Neural-network predictions for materials that may not exist.

At the ML-r²SCAN level, La2NiPd3Mg4 in P-4m2 shows a reflectivity at 550 nm of 58.9 %.
According to ML-r2SCAN+rVV10, Ru3PtMg2 in Pnma has a DOS(EF) of 0.586 per eV per atom.